Machine-learning estimates, not calculations

1. 4H-SiC (space group P63mc), Ge on C's site next to Sc on Si's site: ML-estimated HSE06 (remark: shallow levels aren't counted) transition level ε(2+/+) measured from the VBM 0.28 eV
2. monoclinic O₂Zr, Oᵢ-Be(Zr): ML-estimated HSE06 (remark: shallow levels aren't counted) transition level ε(+/0) measured from the VBM 1.09 eV
3. ferroelectric orthorhombic HfO₂, Se(O)-Li(Hf): ML-estimated HSE06 (remark: shallow levels aren't counted) transition level ε(−/3−) measured from the VBM 2.75 eV